Machine-learning estimates for materials that may not exist (not simulated directly).

ML-r²SCAN run on In3Mg3NiPd2 [P-62m, No. 189] finished: resistivity times mean free path along best axis = 13 ×10⁻¹⁶ Ω m²
ML-r²SCAN run on B2Fe2Sc3 [C2/m, No. 12] finished: resistivity times mean free path along best axis = 20 ×10⁻¹⁶ Ω m²
ML-r2SCAN+rVV10 run on Sr2La4As3N2 [I4/mmm] finished: resistivity times mean free path along best axis = 38 ×10⁻¹⁶ Ω m²
ML-r²SCAN run on MoTc2Ti2 [Cmmm, No. 65] finished: resistivity times mean free path along best axis = 8 ×10⁻¹⁶ Ω m²
ML-r²SCAN run on Zr3CrIn3Ag3Sn12 [P4/mmm] finished: resistivity times mean free path along best axis = 18 ×10⁻¹⁶ Ω m²
ML-r²SCAN run on In2NdNi9 [P4/mbm, No. 127] finished: resistivity times mean free path along best axis = 14 ×10⁻¹⁶ Ω m²
ML-r²SCAN run on La2Pd3Ga9 [C2/c] finished: resistivity times mean free path along best axis = 24 ×10⁻¹⁶ Ω m²
ML-r²SCAN run on La3Pd2Ru [P4/mmm, No. 123] finished: resistivity times mean free path along best axis = 16 ×10⁻¹⁶ Ω m²
ML-r²SCAN run on PdRh4Sb3Sr2 [P-4m2, No. 115] finished: resistivity times mean free path along best axis = 16 ×10⁻¹⁶ Ω m²
ML-r²SCAN run on Ga9Ni8Ta3TiV9 [C2/m, No. 12] finished: resistivity times mean free path along best axis = 24 ×10⁻¹⁶ Ω m²
ML-r²SCAN run on BaCa2Ge2Y2 [P1, No. 1] finished: resistivity times mean free path along best axis = 66 ×10⁻¹⁶ Ω m²
ML-r²SCAN run on AlAu2PdRh2Zr3 [Amm2, No. 38] finished: resistivity times mean free path along best axis = 11 ×10⁻¹⁶ Ω m²
ML-r²SCAN run on Ag2Ca [Imma, No. 74] finished: resistivity times mean free path along best axis = 13 ×10⁻¹⁶ Ω m²
ML-r²SCAN run on Sr2TeY [Cmcm, No. 63] finished: resistivity times mean free path along best axis = 35 ×10⁻¹⁶ Ω m²
ML-r²SCAN run on CaAu3Si2 [C2/m] finished: resistivity times mean free path along best axis = 13 ×10⁻¹⁶ Ω m²
ML-r²SCAN run on Ag7MgPb4 [P-3m1, No. 164] finished: resistivity times mean free path along best axis = 14 ×10⁻¹⁶ Ω m²
ML-r2SCAN+rVV10 run on Ca2K3O4 [C2/m, No. 12] finished: resistivity times mean free path along best axis = 66 ×10⁻¹⁶ Ω m²
ML-r²SCAN run on Au5Cu5FeIn6RuZn6 [Cm, No. 8] finished: resistivity times mean free path along best axis = 15 ×10⁻¹⁶ Ω m²
ML-r²SCAN run on CaCu8Zn4 [I4/mmm, No. 139] finished: resistivity times mean free path along best axis = 10 ×10⁻¹⁶ Ω m²
ML-r²SCAN run on Ga3Pd2Sr3 [Cmcm, No. 63] finished: resistivity times mean free path along best axis = 13 ×10⁻¹⁶ Ω m²
ML-r²SCAN run on CrRh2Ru [Cmcm, No. 63] finished: resistivity times mean free path along best axis = 8 ×10⁻¹⁶ Ω m²
ML-r²SCAN run on La4AgSe3 [Cmmm] finished: resistivity times mean free path along best axis = 21 ×10⁻¹⁶ Ω m²
ML-r²SCAN run on CoMgZn [Imma, No. 74] finished: resistivity times mean free path along best axis = 15 ×10⁻¹⁶ Ω m²
ML-r²SCAN run on Sc2InGe [P21/m] finished: resistivity times mean free path along best axis = 9 ×10⁻¹⁶ Ω m²
ML-r²SCAN run on Fe26La3Sn6Sr7 [Amm2, No. 38] finished: resistivity times mean free path along best axis = 28 ×10⁻¹⁶ Ω m²
ML-r²SCAN run on In6Sr5Zr [Cmmm, No. 65] finished: resistivity times mean free path along best axis = 21 ×10⁻¹⁶ Ω m²
ML-r²SCAN run on MoNTaW [C2/m, No. 12] finished: resistivity times mean free path along best axis = 11 ×10⁻¹⁶ Ω m²
ML-r²SCAN run on Au6HfLa2 [C2/m, No. 12] finished: resistivity times mean free path along best axis = 19 ×10⁻¹⁶ Ω m²
ML-r²SCAN run on C6Ga2Si2Zr15 [P63/mmc, No. 194] finished: resistivity times mean free path along best axis = 23 ×10⁻¹⁶ Ω m²
ML-r²SCAN run on Ge3Sr4 [C2/m, No. 12] finished: resistivity times mean free path along best axis = 82 ×10⁻¹⁶ Ω m²
ML-r²SCAN run on In5Re5Pd4 [R-3m] finished: resistivity times mean free path along best axis = 19 ×10⁻¹⁶ Ω m²
ML-r²SCAN run on Mg12Sc2Nb18Ir5Rh3 [Pm] finished: resistivity times mean free path along best axis = 17 ×10⁻¹⁶ Ω m²